Every entry in this file is a machine-learned estimate of what the listed functional would return, not a calculated or measured result. Some random noise has been added.

If ML-estimated HSE06 is used for the Ti vacancy and an extra H atom between lattice sites on neighbouring sites in anatase TiO2, the resulting association energy (energy released on pairing, with all species neutral) is 4.26 eV.
We consider one Bi atom in place of a host Ge atom at an interface site in the ScPt3/Ge(001) stack (remark: an idealized interface), for which the ML-estimated r2SCAN best-site segregation energy (interface minus semiconductor interior) is -0.7 eV.
Density functional theory with ML-estimated HSE06 puts the defect binding energy (pair and separate parts all uncharged, positive means bound) for the nearest-neighbour configuration of Se substituting for As and the B monovacancy in zinc-blende BAs at about 2.2 eV.
In ML-estimated r2SCAN, the interface segregation energy (lowest-energy interface site minus semiconductor bulk site) associated with an interstitial Mn atom at the interface of Er3Si5 on Ge(110) (remark: an idealized interface) is about -3.4 eV.
ML-estimated r2SCAN segregation energy per dopant atom for the Be_Si substitutional defect at the junction of Pb and Si(001) (remark: an idealized interface): -1.3 eV.
According to ML-estimated r2SCAN, the best-site segregation energy (interface minus semiconductor interior) for an interstitial Ti atom located at the SiGe(110)/Sc3Si5 boundary (remark: an idealized interface) equals about -2.2 eV.
With the ML-estimated r2SCAN+rVV10 functional, the relaxed adhesion energy (work per area to split the interface, minimized over which surface keeps the impurity) for the Pt(001)/SiO2(101) (α-cristobalite structure) stack with F at a coverage of 0.58 ML between the layers (remark: this method failed a lab check: a work of adhesion's change between two substrates) works out to 0.4 J/m2.
With exchange and correlation described by ML-estimated r2SCAN, the interface segregation energy (lowest-energy interface site minus semiconductor bulk site) for the Na interstitial at the interface of YGe on Ge(001) (remark: an idealized interface) is about -1.4 eV.
Going by ML-estimated HSE06, the pairing energy (isolated neutral defects minus neutral pair, positive if bound) for one Mo atom in an interstitial position directly beside Cu at an interstitial site in Ge should be about 0.8 eV.
The ML-estimated HSE06 value of the neutral-pair binding energy (positive when the pair is more stable than its separate neutral parts) for a pair of adjacent defects in tetragonal SrTiO3 comprising the Zr interstitial and one W atom in an interstitial position is 0.82 eV.
According to ML-estimated HSE06, the pair stabilization energy (energy saved by combining two neutral defects into a neutral complex) for one Zn atom in an interstitial position and substitutional Zn on the Ge site on neighbouring sites in germanium equals 1.87 eV.
Property: defect-pair binding energy (all species neutral, positive for attraction); system: one Cu atom in place of a host Si atom immediately neighbouring Sc occupying one Si site in SiGe (F-43m); ML-estimated HSE06 value: 0.7 eV.
Result for K(110) bonded to calcium hexaboride-type LaB6(111) with 6.0 atoms of Al per square nanometre in between (remark: this method has passed no lab check, and failed one on pairs that react), ML-estimated r2SCAN+rVV10 level, separation energy per unit area (after relaxation, impurity kept on the side that minimizes the energy): 1.0 J/m².
Going by ML-estimated HSE06, the binding energy (separated minus paired, all defects neutral) for one C atom in place of a host O atom immediately neighbouring the Ti_Hf substitutional defect in polar orthorhombic HfO2 should be 1.0 eV.
ML-estimated HSE06 binding energy (separated minus paired, all defects neutral) for interstitial Cl with a single Te atom replacing O as its nearest neighbour in SnO (P4/nmm): -0.4 eV.
Here the interface segregation energy (referenced to the dopant inside the semiconductor, negative if the best interface site attracts it) for a single Mo interstitial at the Ir2Si (Co2Si type)/Si(111) interface (remark: an idealized interface) is given by ML-estimated r2SCAN as -1.65 eV.
In the ML-estimated r2SCAN description of a substitutional Te atom at the interface of Si(110) with an overlayer of IrO2 (remark: an idealized interface), the segregation energy (energy change on moving the dopant from inside the semiconductor to its most stable interface site) is about -3.8 eV.
For a vacancy with one Se on neighbouring lattice sites in Ge (Fd-3m) after capturing a single Ti interstitial (remark: all defects neutral), the interstitial-to-cluster binding energy at the ML-estimated HSE06 level of theory is 2.5 eV.
